Estimated by a model fitted to DFT

BaZnOS(010) with a Ru(0001) overlayer was studied in ML-r²SCAN+rVV10 (remark: this method failed a lab check: work of separation), where its work of separation equals 1.6 J/m².
Within ML-r²SCAN+rVV10, V(111) with a Ni(110) overlayer is found to have a work of separation of 5.4 J/m².
Within ML-r²SCAN+rVV10, PrOI(001) with a Ba2MgWO6(100) overlayer is found to have a work of separation of 0.4 J/m².
Within ML-r²SCAN+rVV10, TiSi2(010) [Fddd] with an IrSi(101) overlayer is found to have a work of separation of 3.1 J/m².
Within ML-r²SCAN+rVV10, PtSn(10-10) with a HfGe2(021) overlayer is found to have a work of separation of 1.5 J/m².
Within ML-r²SCAN+rVV10, Fm-3m Ar(110) on Fm-3m CaF2(111) is found to have a work of separation of 0.1 J/m².
Within ML-r²SCAN+rVV10, Co(0001) on an orthorhombic perovskite-structured LaGaO3(120) substrate (remark: this method failed a lab check: a work of adhesion's change between two substrates) is found to have a work of separation of 1.4 J/m².
Within ML-r²SCAN+rVV10, Zr3AlN(010) with an In(101) overlayer is found to have a work of separation of 3.1 J/m².